- Co (0001) [P63/mmc] on a V2GaC (10-10) [P63/mmc] substrate, coincidence cell 3: ML-r2SCAN+rVV10 minimum atom–atom distance between film and substrate 2.15 Å
- ThIr5 (0001) [P6/mmm] on an YOF (0001) [R-3m] substrate: ML-r2SCAN+rVV10 minimum atom–atom distance between film and substrate 2.35 Å
- P63/mmc BN(0001) on F-43m ZnTe(111)B, fit 2: ML-r2SCAN+rVV10 minimum atom–atom distance between film and substrate 2.45 Å
- MgCu2 (110) [Fd-3m] on a GaAs (110) [F-43m] substrate: ML-r2SCAN+rVV10 minimum atom–atom distance between film and substrate 2.37 Å